| crystal | symmetry | case | theory | remark | result |
|---|---|---|---|---|---|
| Ce2Sb6PdO15 | C2/c | - | ML-r2SCAN+rVV10 | - | ΔHf -1.97 eV atom⁻¹ |
| Li2Ru2Si2B | I4/mmm | (1 1 2) surface | ML-RPBE | - | *OH adsorption energy ΔE from RPBE -1.16 eV |
| Mg | Fm-3m | dilute Ti solute | ML-r2SCAN meta-GGA | - | ΔH_sol (elemental solute reference) 0.76 eV |
| TaIr3/β-Ga2O3(001) | - | - | ML-r2SCAN meta-GGA | - | energy per unit interface area 2.20 J/m^2 |
| Ga4RuH6 | R-3c | - | ML-r2SCAN meta-GGA | - | electron effective mass 0.55 m_0 |
| Fd-3m HfW2(111)/P63/mmc BaRbAs(10-10) junction | - | - | ML-r2SCAN+rVV10 | this method failed a lab check | work of separation W_sep 1.67 J/m^2 |
| F-43m InAs(110) on Pm-3m SrMg(111), fit 3 | - | - | ML-r2SCAN+rVV10 | this method failed a lab check | work of separation W_sep 1.59 J/m^2 |
| SrLa2Ga6 | P6/mmm | - | ML-r2SCAN meta-GGA | - | ρ(300 K) 82 μΩ·cm |
| Ir3Au deposited on amorphous Al2O3, with 2 interfacial O atoms per nm² | - | - | ML-r2SCAN meta-GGA | a learned potential made the glass; this method failed a lab check | effective metal work function 5.45 eV |
| Pnna SnWO4(010) deposited on P-4m2 InGaP2(112) [zincblende (110)] | - | - | ML-r2SCAN+rVV10 with HSE06 band edges | - | barrier height for holes going from the film to the substrate -0.52 eV |
| FeTe | C2/m | - | ML-r2SCAN meta-GGA | - | ρ(300 K) 79 μΩ·cm |
| β-Al0.25Ga1.75O3/β-Al0.25In0.5Ga1.25O3 on β-Al0.5Ga1.5O3(001) | - | - | an ML model of a dielectric-dependent hybrid + spin-orbit coupling | this method failed a lab check | barrier height for holes going from the first layer to the second layer -0.25 eV |
| Y2Fe3Al3(BO3)8 | P1 | (0 0 1) surface | ML-r2SCAN meta-GGA | - | surface energy per unit area 1.01 J/m^2 |
| film of Sb(0001) on LiTaO3(10−10) | - | - | ML-r2SCAN+rVV10 with HSE06 band edges | - | n-type Schottky barrier height 1.78 eV |
| Fm-3m CrN(100) contacted by Pm-3m AuZn(110) | - | - | ML-r2SCAN+rVV10 with HSE06 band edges | this method failed a lab check | n-type Schottky barrier height 0.56 eV |
| BaCa11Fe8O24 | C2/m | (001) surface | ML-r2SCAN+U | - | valence band maximum below the vacuum level 4.23 eV |
| Zr2Si/ZnO(10-10) | - | - | ML-r2SCAN meta-GGA | - | energy per unit interface area -2.90 J/m^2 |
| GeSeF2 | Pmma | (1 0 1) surface | ML-r2SCAN meta-GGA | - | valence band maximum below the vacuum level 7.21 eV |
| Sr29Zr6BiN4 | P3m1 | (0001) surface | an ML model of the study of adsorption in HSE06+D4 (starting from r2SCAN's structures) | - | adsorption energy of hydrogen from HSE06 with the D4 dispersion correction -0.92 eV |
| V2Pd9Pt | P4/mmm | - | ML-r2SCAN meta-GGA | - | ΔHf -0.21 eV atom⁻¹ |
| SrSm2O4 | Cmcm | - | ML-r2SCAN+rVV10 | - | electron effective mass 0.70 m_0 |
| In0.125Ga0.875As/MgS0.4375Se0.5625 on InP(001) | - | - | ML-HSE06 + spin-orbit coupling | this method failed a lab check | barrier height for holes going from the first layer to the second layer 2.06 eV |
| ThNBr | P4/nmm | Nb on Th's site | ML-HSE06 hybrid DFT | further charges may be stable | trap level Et − Ev (1-/0) 3.34 eV |
| GaP/In0.125Al0.875As0.4375P0.5625 heterojunction, coherently strained to (001)-oriented GaAs0.75P0.25 | - | - | ML-HSE06 + spin-orbit coupling | this method failed a lab check | barrier height for holes going from the first layer to the second layer 0.38 eV |
| TlNbSe3 | Pnma | - | ML-r2SCAN meta-GGA | - | electron effective mass 0.73 m_0 |
| P4/nmm LaOF(100)/P21/c Ba2TiO4(001) junction | - | - | ML-r2SCAN+rVV10 | this method failed a lab check | work of separation W_sep 1.13 J/m^2 |
| LiSrBiMoO6 | Pna21 | - | ML-HSEsol | - | ΔHf -2.15 eV atom⁻¹ |
| film of Ir(111) on TiC(001) | - | - | ML-r2SCAN+rVV10 | this method failed a lab check | work of separation W_sep 3.60 J/m^2 |
| body-centered cubic Ta | - | tungsten dissolved at low concentration | ML-r2SCAN meta-GGA | - | ΔH_sol (elemental solute reference) -0.17 eV |
| HfMo2 on Ge(110) | - | - | ML-r2SCAN meta-GGA | - | energy per unit interface area 0.41 J/m^2 |
| SnTi2O6 | Pbcn | (100) surface | ML-r2SCAN meta-GGA | - | surface energy per unit area 1.35 J/m^2 |
| Pm-3n Nb3Pt(110) on C2/c LuNbO4(110), fit 3 | - | - | ML-r2SCAN+rVV10 with HSE06 band edges | this method failed a lab check | n-type Schottky barrier height 0.88 eV |